Approximate values from a learned model for known or invented materials (not first-principles results).

[ML-r2SCAN+SOC] rubidium ozonide [Cmcm, No. 63]: conduction band spin-splitting energy = 0.0 meV
[ML-r2SCAN+SOC] FrBeF3 [Pnma]: conduction band spin-splitting energy = 0.0 meV
[ML-r2SCAN+SOC] RbKPtF6 [P312, No. 149]: conduction band spin-splitting energy = 15.2 meV
[ML-r2SCAN+SOC] Rb2HfBr4F2 [I4/mmm, No. 139]: conduction band spin-splitting energy = 0.0 meV
[ML-r2SCAN+SOC] ordered Ba0.5Ca0.5Br2 [R-3m, No. 166]: conduction band spin-splitting energy = 0.0 meV
[ML-r2SCAN+SOC] C18H22N4O8 [P-1, No. 2]: conduction band spin-splitting energy = 0.0 meV
[ML-r2SCAN+SOC] Cu2UO2(PO4)2 [P-1, No. 2]: conduction band spin-splitting energy = 0.0 meV
[ML-r2SCAN+SOC] YMg3AsP2 [P63/mmc]: conduction band spin-splitting energy = 0.0 meV